Ba2Sc2Se5 (space group Pnna) by ML-DFT-r2SCAN -> hole polaron mass 1.05 m_e
Al4Co2NiPd17 (space group P4/mmm) by ML-DFT-r2SCAN -> reflectance (450 nm) 59.6 %
ordered ScZn3.5Mg0.5 (space group P-4m2) by ML-DFT-r2SCAN -> Poisson ratio 0.337
AlV15Fe7W5 (space group P2/m) by ML-DFT-r2SCAN -> resistivity times mean free path 17.1 ×10⁻¹⁶ Ω m²
La4Au3Sn (space group Pmm2) by ML-DFT-r2SCAN -> elastic constant (C11) 81 GPa
Ca2NBr (space group R-3m) by ML-DFT-r2SCAN -> vibrational free energy (600 K) -119 meV/atom
Cs2Ba2OTe2 (space group I4/mmm) by ML-DFT-HSE06 -> estimated least direct gap 2.66 eV
NaCdY(BO3)2 (space group R-3) by ML-r2SCAN shifted to the HSE06 gap -> refractive index at 589 nm (along c) 1.70
Ca3PaCoN6 (space group C2/m), temperature: 300 K by ML-DFT-r2SCAN -> tunnelling percent of conductivity 8.9
RbMnAsO4 (space group Pnma) by ML-r2SCAN+U -> estimated least direct gap slope with log volume 0.94 eV
Rb2ReOCl5 (space group I4mm) by ML-r2SCAN+rVV10 -> hole density of states mass 5.1 m_e
Ga2O3 (space group C2/m), Mg on Ga's site by ML-DFT-HSE06 (remark: further charges may be stable) -> transition level below conduction band (0/-1) 3.16 eV
CrAg4F7 (space group P1) by ML-r2SCAN shifted to the HSE06 gap -> birefringence at 589 nm 0.073
AgZn2GaSe4 (space group I-42m) by ML-r2SCAN+rVV10 -> vibrational free energy (298 K) -37 meV/atom
Mg3WO6 (space group R-3), N on the O site (N_O), at the allowed chemical potentials that minimize its formation energy by ML-r2SCAN with HSE06 band edges (remark: further charges may be stable) -> formation energy with Fermi level at valence band top (charge -1) 4.74 eV
CsRb2VSe3S (space group Cmc21) by ML-r2SCAN+rVV10 and r2SCAN -> largest thickness coupling k2 0.78 %
FrIrTeO6 (space group Imma) by ML-r2SCAN+U -> Young's modulus 187 GPa
MgTiN2 (space group I-4m2) by ML-r2SCAN + SOC -> valence spin splitting 0.01 meV
La16Cr3Rh3 (space group Cmmm) by ML-DFT-r2SCAN -> highest plasma frequency 1.87 eV
BiFeMoAl (space group F-43m) by ML-DFT-r2SCAN -> reflectance (650 nm) 53.0 %
LaPt2SnGe (space group P4/nmm) by ML-DFT-r2SCAN -> Poisson ratio 0.385
YTi4Ga3O14 (space group P21) by ML-r2SCAN shifted to the HSE06 gap -> direct absorption at 589 nm 0.0 per μm
Bi2Se2S (space group R3m) by ML-r2SCAN+rVV10 -> zero point energy 21.6 meV/atom
YSc5N6 (space group P-4), temperature: 300 K by ML-DFT-r2SCAN -> median lifetime (heat carriers) 7.4 ps